Surrogate-model predictions

At the ML-estimated r2SCAN+rVV10 level, the FeB-type TiSi(001)–Rh(001) interface (remark: this method has passed no lab check, and failed one on pairs that react) shows an interfacial cleavage energy of 4.81 J/m^2.

According to ML-estimated r2SCAN+rVV10, cubic YIr2(100) deposited on orthorhombic GeSe(001) (remark: this method failed a lab check: work of separation) has a work of separation (WoS) of 2.36 J/m^2.

According to ML-estimated r2SCAN+rVV10, tetragonal NbPd3(101) deposited on cubic ScS(100) has a work of separation (WoS) of 1.98 J/m^2.

According to ML-estimated r2SCAN+rVV10, cubic LaNi2(111) deposited on rhombohedral RbHoS2(10-14) (remark: this method failed a lab check: work of separation) has a work of separation (WoS) of 1.21 J/m^2.

At the ML-estimated r2SCAN+rVV10 level, face-centered cubic Pt(110) deposited on orthorhombic PtO2(100) (remark: this method failed a lab check: work of separation) shows a work of separation (WoS) of 2.79 J/m^2.

At the ML-estimated r2SCAN+rVV10 level, hexagonal Ta2AlC(0001) deposited on cubic NaCl(100) (remark: this method failed a lab check: work of separation) shows a work of separation (WoS) of 0.45 J/m^2.

At the ML-estimated r2SCAN+rVV10 level, Cmcm TiSi2(010) on R-3c Fe2O3(0001) (remark: this method failed a lab check: work of separation) shows a work of separation (WoS) of 2.48 J/m^2.

At the ML-estimated r2SCAN+rVV10 level, Cmcm TiSi2(001) on Pnma Cr3C(001) shows a work of separation (WoS) of 4.68 J/m^2.

At the ML-estimated r2SCAN+rVV10 level, P-6m2 WC(10-10) on Fm-3m PbSe(100) (remark: this method failed a lab check: work of separation) shows a work of separation (WoS) of 1.04 J/m^2.

According to ML-estimated r2SCAN+rVV10, P6/mmm SrAg5(0001) on Fm-3m K2PdCl6(111) (remark: this method failed a lab check: work of separation) has a work of separation (WoS) of 1.53 J/m^2.

At the ML-estimated r2SCAN+rVV10 level, AgMg(110) on RhSi(110) (FeSi structure) (remark: this method has passed no lab check, and failed one on pairs that react) shows an interfacial cleavage energy of 2.28 J/m^2.

According to ML-estimated r2SCAN+rVV10, the Si-terminated A15-type Mo3Si(110)–Re(0001) interface (remark: this method has passed no lab check, and failed one on pairs that react) has an interfacial cleavage energy of 4.82 J/m^2.

According to ML-estimated r2SCAN+rVV10, cubic YH2(110) deposited on tetragonal Ca2ZnN2(001) (remark: this method failed a lab check: work of separation) has a work of separation (WoS) of 1.95 J/m^2.

According to ML-estimated r2SCAN+rVV10, TaN(10-10) [P-62m] deposited on orthorhombic RuP2(010) (remark: this method failed a lab check: work of separation) has a work of separation (WoS) of 3.9 J/m^2.

According to ML-estimated r2SCAN+rVV10, orthorhombic Y4C5(010) deposited on orthorhombic Al2TiO5(010) (remark: this method failed a lab check: work of separation) has a work of separation (WoS) of 1.73 J/m^2.

At the ML-estimated r2SCAN+rVV10 level, P63/m Ti3Se4(10-10) on I-42d CuInSe2(110) (remark: this method failed a lab check: work of separation) shows a work of separation (WoS) of 1 J/m^2.